ZnP2 (001) covered by MoN (11-20) | ML-r2SCAN+rVV10 with HSE06 band edges (remark: this method failed a lab check) | hole injection barrier: 1.33 eV
tetragonal TaNa4CsO5 (space group P-421c) | ML-r2SCAN meta-GGA | estimated smallest valence-to-conduction band separation at the same k-point: 3.78 eV
WC (10-10) on YCuS2 (100) | ML-r2SCAN+rVV10 | interfacial dipole: 0.58 eV
rhombohedral YLi3S3 (space group R-3) | ML-r2SCAN+rVV10 and r2SCAN | infrared intensity sum: 3288 km/mol
hexagonal Ta7DyO19 (space group P-6c2), temperature: 300 K | ML-r2SCAN meta-GGA | median lifetime of heat-carrying phonons: 3.15 ps
monoclinic Rh3Ga2Ni2 (space group C2/m) | ML-r2SCAN meta-GGA | mean imaginary part of the interband dielectric function from 800 to 2500 nm: 54.9
rhombohedral InAlPtBa (space group R3m) | ML-r2SCAN meta-GGA (remark: probably metallic, and in good metals electrons carry most of the heat) | minimum phonon thermal conductivity: 0.443 W/(m·K)
La2Ni17 (space group P6/mmm) | ML-r2SCAN meta-GGA | Poisson coefficient: 0.307